ML-r²SCAN predicts that AlGa3BiAu [P4/nmm, #129] has a predicted energy gap of 0.0 eV.
ML-r²SCAN predicts that RbLiHfO3 [Cmcm] has a predicted energy gap of 4.8 eV.